Estimates only: a machine-learned model predicted what each named method would give, and no value below is a calculation or measurement. Some random noise has been added.

Next is an extra vanadium atom between lattice sites immediately neighbouring one Cd atom in place of a host In atom in crystalline InGaZnO4, with Ga and Zn ordered in rows, where ML-estimated HSE06 puts the pair binding strength (energy by which the neutral pair lies below its separate neutral constituents) at 3.7 eV.
For interstitial Pd immediately neighbouring Si substituting for B in bulk hexagonal BN, the defect binding energy (pair and separate parts all uncharged, positive means bound) at the ML-estimated HSE06 level of theory is about 1.8 eV.
The ML-estimated HSE06 result for the association energy (energy released on pairing, with all species neutral) of rhombohedral LaAlO3 containing the Na_i defect and Cu occupying one Al site as nearest neighbours is about 4.2 eV.
ML-estimated HSE06 predicts the pair binding energy (energy of the isolated neutral defects minus that of the neutral pair) for litharge-type SnO in which an empty O lattice site has captured S at an interstitial site to be about 2.1 eV.
We consider the 1NN complex of one Zr atom adsorbed on the sheet with one Bi atom in place of a host S atom in monolayer MoS2, for which the ML-estimated HSE06 pair dissociation energy (energy needed to split the neutral pair into isolated neutral defects) is 1.4 eV.
